Crystal  Space group  Method  Remark  Result
Sc$_{8}$GaNi$_{3}$Sb$_{4}$O$_{24}$  #139  ML-r2SCAN+U+rVV10 and HSE06  -  high-frequency dielectric constant 4.82
KNbO$_{3}$–PbSnO$_{3}$ heterointerface, (001) orientation, at the in-plane lattice constant of SrTiO$_{3}$  -  an ML model of a dielectric-dependent hybrid + SOC  this method failed a lab check  conduction band offset of PbSnO$_{3}$ with respect to KNbO$_{3}$ 0.79 eV